# Values estimated by a neural network (not first-principles results)

With ML-r²SCAN+rVV10, we obtain for the calcium tin fluoride Ca2SnF6 [P-31m] (at 300 K) a median phonon MFP for thermal transport of 1.8 nm.
With ML-r²SCAN+rVV10, we obtain for SrSiAs2 [I-42d] (at 300 K) a median phonon MFP for thermal transport of 6 nm.
With ML-r²SCAN+U, we obtain for RbNa2FeV2O8 [P-3] (at 300 K) a median phonon MFP for thermal transport of 11 nm.
With ML-r2SCAN, we obtain for ErMoO4F [C2/m] (at 300 K) a median phonon MFP for thermal transport of 15 nm.
With ML-r2SCAN, we obtain for Ac2(CN2)S2 [C2/m] (at 300 K) a median phonon MFP for thermal transport of 55 nm.
With ML-r²SCAN+rVV10, we obtain for BaMgGeS4 [P21/m] (at 300 K) a median phonon MFP for thermal transport of 11 nm.
Calculations on CsRbSc2Te2Se2 [P-1] (at 300 K) with ML-r²SCAN+rVV10 yield a median phonon MFP for thermal transport of 10 nm.
With ML-r2SCAN, we obtain for the scandium hafnium tantalum oxide ScHfTaO6 [P42nm] (at 300 K) a median phonon MFP for thermal transport of 44 nm.
With ML-r2SCAN, we obtain for barium gadolinium niobate [P21/c] (at 300 K) a median phonon MFP for thermal transport of 3.0 nm.
With ML-r2SCAN, we obtain for LiBe3AlHg3S8 [I-42m] (at 300 K) a median phonon MFP for thermal transport of 18 nm.
With ML-r2SCAN, we obtain for LaMgPO [R-3m] (at 300 K) a median phonon MFP for thermal transport of 73 nm.
Calculations on Ba2OS [I-42d] (at 300 K) with ML-r2SCAN yield a median phonon MFP for thermal transport of 19 nm.